According to ML-r2SCAN, the (001) face of SrAg₂Si₂ (I4/mmm) has an electron work function of 3.52 eV.